amorphous Al53Sn21In13Co13 oxide was studied in ML-r2SCAN+rVV10 (remark: a learned potential made the glass), where its elastic modulus equals 140 GPa.
Within ML-r2SCAN+rVV10, non-crystalline silicon-carbon-nitrogen-oxygen (85 at.% Si, 5 at.% C, 6 at.% N and 4 at.% O, 2.199 g/cm3) (remark: a learned potential made the glass) is found to have an elastic modulus of 111 GPa.
amorphous Na70B30 oxynitride with 8% N was studied in ML-r2SCAN+rVV10 (remark: a learned potential made the glass), where its elastic modulus equals 40.1 GPa.
amorphous B2O3–ZrO2–SnO2 (25.8 mol% B2O3, 39 mol% ZrO2, 35.2 mol% SnO2) was studied in ML-r2SCAN+rVV10 (remark: a learned potential made the glass), where its elastic modulus equals 99 GPa.
amorphous Ge46Si25Fe23B6 oxide was studied in ML-r2SCAN+rVV10 (remark: a learned potential made the glass), where its elastic modulus equals 50.7 GPa.
amorphous Hf72Al28 oxide was studied in ML-r2SCAN+rVV10 (remark: a learned potential made the glass), where its elastic modulus equals 155 GPa.
amorphous cobalt-calcium-copper (70 at.% Co, 19 at.% Ca and 11 at.% Cu) was studied in ML-DFT-r2SCAN (remark: a learned potential made the glass; the modulus is about 15% above a fully relaxed glass's), where its elastic modulus equals 76 GPa.
Within ML-r2SCAN+rVV10, non-crystalline Hf₁₅.₁Al₉.₇Ta₈.₇O₆₆.₅ (remark: a learned potential made the glass) is found to have an elastic modulus of 135 GPa.